Estimates for ideal, clean interfaces

Within ML-r2SCAN+rVV10, tetragonal SrGa4(103) on a cubic MgPd(110) substrate is found to have a work of separation of 1.86 J/m².
Pm-3m TmAu(111) on P63/mmc Ti2AlN(0001) was studied in ML-r2SCAN+rVV10, where its work of separation equals 3.22 J/m².